About these data: all values are estimated by a machine-learned model of the named method and are neither calculated nor measured. Some random noise has been added.

For one Mo atom in an interstitial position at the plane of contact between WSi2 and SiGe(001) (remark: an idealized interface), the surrogate r2SCAN segregation energy (minimum dopant energy over interface sites minus its energy within the semiconductor) is -2.3 eV.
As for the W_i defect at the junction of Ga (α-gallium) and Si(001) (remark: an idealized interface), the interfacial segregation energy with surrogate r2SCAN comes out at -2.1 eV.
The binding energy for a single Te atom replacing Si directly beside Nb on a host lattice site in Si (Fd-3m) (remark: all defects neutral), according to surrogate HSE06, is 1.65 eV.
In the case of a pair of adjacent defects in bulk 2H-WSe2 comprising the V_W defect and Be occupying one W site, the neutral binding energy (referenced to the two isolated neutral defects, positive if pairing is favoured) from surrogate HSE06 is 0.73 eV.
The work of separation after relaxation that surrogate r2SCAN assigns to the Ir(111)/Pt-ended delafossite-type PtCoO2(0001) boundary decorated with S at an areal density of 12.5 nm^-2 (remark: not checked against measurements) is 1.53 J/m2.
In the case of the first-neighbour pair formed by Nb occupying one Si site and one W atom in place of a host Si atom in SiGe, ordered as zinc blende (the real alloy is random) (remark: all defects neutral), the defect-pair binding energy from surrogate HSE06 is about 1.8 eV.
Going by surrogate HSE06, the binding energy (energy released when two neutral defects form a neutral pair) for substitutional Pd and the Si-on-Ge substitution in adjacent positions in the germanium lattice should be about 0.4 eV.
Next is a substitutional S atom at the interface between RhGa (relaxed from COD 1540930) and Si(001) (remark: an idealized interface), where surrogate r2SCAN puts the interfacial dopant segregation energy at about -2.2 eV.
Surrogate r2SCAN+rVV10 relaxed work of adhesion for tungsten carbide-type TaN(10-10) covered first with 1.3e15 atoms/cm² of Cl and then with Bi(0001) (remark: this method has passed no lab check, and failed one on pairs that react): 1.6 J/m².
The surrogate HSE06 prediction for the neutral binding energy (referenced to the two isolated neutral defects, positive if pairing is favoured) of the nearest-neighbour configuration of Pd at an interstitial site and the La-on-Cd substitution in CdTe is 0.34 eV.
Within surrogate HSE06, the pair binding energy (neutral charge states, negative if unbound) for SiGe containing interstitial Sc and substitutional Pt on the Ge site as nearest neighbours comes to 1.9 eV.
For Pd(111)/Hf-ended SrHfO3(101) (orthorhombic perovskite structure) with Cl at an areal density of 10.5 nm^-2 between film and substrate (remark: not checked against measurements), the relaxed separation work at the surrogate r2SCAN level of theory is 0.3 J/m2.
